Machine-learning estimates, not calculations

Fm-3m Cu(111)/F-43m ScPtSb(100) junction | surrogate r²SCAN+rVV10 (remark: this method failed a lab check: work of separation) | W_sep: 2.01 J/m²
Pm-3m VTc(110)/Pbcn MgNb2O6(010) junction | surrogate r²SCAN+rVV10 (remark: this method failed a lab check: work of separation) | W_sep: 2.03 J/m²
Cr(110) on Ru-ended RuSi(111) (caesium chloride structure) | surrogate r²SCAN+rVV10 (remark: this method has passed no lab check, and failed one on pairs that react) | W_sep: 4.03 J/m²
Pnma TaVO5(100)/P4_2/nmc HfO2(001) junction | surrogate r²SCAN+rVV10 | W_sep: 0.44 J/m²
Pm-3m Sr3SnO(100) on Pm-3m VTc(111) | surrogate r²SCAN+rVV10 | W_sep: 2.36 J/m²
R-3m CuInO2(01-12)/P6_3/m Si3N4(11-20) junction | surrogate r²SCAN+rVV10 | W_sep: 1.52 J/m²
Pm-3m BaNbO3(100)/I4/mcm TiSb2(110) junction | surrogate r²SCAN+rVV10 | W_sep: 1.37 J/m²
P6_3/mmc WSe2(0001)/Fm-3m ZrO2(111) junction | surrogate r²SCAN+rVV10 | W_sep: 0.36 J/m²